Values estimated by a neural network for materials that may not exist (not calculations):

[ML-DFT-r2SCAN] Ba12BeV8Zn3O36 (C2/m), at 300 K: median τ of heat-carrying phonons = 5.4 ps